Estimates for ideal, clean interfaces

HfN(100) [Fm-3m]/ZrB12(100) [Fm-3m]
functional: ML-r2SCAN+rVV10
work of separation: 2.86 J/m²

Dy(0001) [P6_3/mmc]/HfH2(101) [I4/mmm]
functional: ML-r2SCAN+rVV10
work of separation: 2.32 J/m²

Sr3SnO(100) [Pm-3m]/YAlO3(001) [Pnma]
functional: ML-r2SCAN+rVV10
remark: this method failed a lab check: work of separation
work of separation: 0.97 J/m²

Li(100) [Im-3m]/TbVO4(110) [I4_1/amd]
functional: ML-r2SCAN+rVV10
remark: this method failed a lab check: work of separation
work of separation: 1.75 J/m²

ScS(100) [Fm-3m]/CuSe2(010) [Pnnm]
functional: ML-r2SCAN+rVV10
work of separation: 1.44 J/m²

Cu(111) [Fm-3m]/Tl(10-11) [P6_3/mmc]
functional: ML-r2SCAN+rVV10
work of separation: 1.73 J/m²

Cu3AsS4(010) [Pmn2_1]/HfO2(101) [P4_2/nmc]
functional: ML-r2SCAN+rVV10
work of separation: 0.8 J/m²

Cr(110) [Im-3m]/C(100) [Fd-3m]
functional: ML-r2SCAN+rVV10
remark: this method failed a lab check: work of separation
work of separation: 5.14 J/m²

P6/mmm ZrB2(10-11) on P6/mmm LaCu2(10-11)
functional: ML-r2SCAN+rVV10
work of separation: 2.6 J/m²

Pcca BiGaO3(100) on Pmc21 AlGaN2(010) [wurtzite (10-10)]
functional: ML-r2SCAN+rVV10
work of separation: 2.29 J/m²

TaGe2(0001) [P6_222]/TbZn(111) [Pm-3m]
functional: ML-r2SCAN+rVV10
work of separation: 3.1 J/m²

LaMg3(110) [Fm-3m]/Ga2Se3(010) [Cc]
functional: ML-r2SCAN+rVV10
remark: this method failed a lab check: work of separation
work of separation: 1.7 J/m²

TaN(10-10) [P-6m2]/Zr3Al3C5(0001) [P6_3/mmc]
functional: ML-r2SCAN+rVV10
work of separation: 3.07 J/m²

VTc(111) [Pm-3m]/HfO2(010) [Pbca]
functional: ML-r2SCAN+rVV10
remark: this method failed a lab check: work of separation
work of separation: 2.59 J/m²

Pt2Si3(0001) [P6_3/mmc]/Ni5Ge3(100) [C2]
functional: ML-r2SCAN+rVV10
work of separation: 3.35 J/m²

ZrRh3(100) [Pm-3m]/Er2O2Se(0001) [P-3m1]
functional: ML-r2SCAN+rVV10
remark: this method failed a lab check: work of separation
work of separation: 2.06 J/m²

CuAlS2(101) [I-42d]/LiCl(100) [Fm-3m]
functional: ML-r2SCAN+rVV10
work of separation: 0.24 J/m²

NdSe(100) [Fm-3m]/SrP(10-10) [P-62m]
functional: ML-r2SCAN+rVV10
remark: this method failed a lab check: work of separation
work of separation: 1.11 J/m²

P63/mmc Ru(10-10) on R-3m Th3N4(0001)
functional: ML-r2SCAN+rVV10
remark: this method failed a lab check: work of separation
work of separation: 2.64 J/m²

interface between Pt3Sn(111) and N-terminated TaN(10−12) (tungsten carbide structure)
functional: ML-r2SCAN+rVV10
remark: this method has passed no lab check, and failed one on pairs that react
work of separation: 2.04 J/m²

AgScSe2(10-12) [P-3m1]/MgMoN2(0001) [P6_3/mmc]
functional: ML-r2SCAN+rVV10
work of separation: 1.42 J/m²

VN(100) [Fm-3m]/BaGeF6(01-12) [R-3m]
functional: ML-r2SCAN+rVV10
remark: this method failed a lab check: work of separation
work of separation: 0.73 J/m²

BaAg5(11-21) [P6/mmm]/CuCl(110) [F-43m]
functional: ML-r2SCAN+rVV10
remark: this method failed a lab check: work of separation
work of separation: 1.29 J/m²

Pt(110) [Fm-3m]/Bi2MoO6(120) [Pca2_1]
functional: ML-r2SCAN+rVV10
remark: this method failed a lab check: work of separation
work of separation: 1.39 J/m²